Within ML-r²SCAN+rVV10 with HSE06 band edges, cubic NiAl (110) deposited on cubic TiNiSn (110) (remark: this method failed a lab check) is found to have an n-type SBH of 0.00 eV. Within ML-r²SCAN+rVV10 with HSE06 band edges, orthorhombic Ag₃Sn (100) deposited on cubic CsAu (110) (remark: this method failed a lab check) is found to have an n-type SBH of 0.10 eV. Pm-3m NiAl(110) on Fm-3m SrCl2(111) was studied in ML-r²SCAN+rVV10 with HSE06 band edges (remark: this method failed a lab check), where its n-type SBH equals 2.96 eV. Within ML-r²SCAN+rVV10 with HSE06 band edges, I4/mmm Pa(110) on P-3m1 SrZn2As2(0001) (remark: this method failed a lab check) is found to have an n-type SBH of 0.43 eV.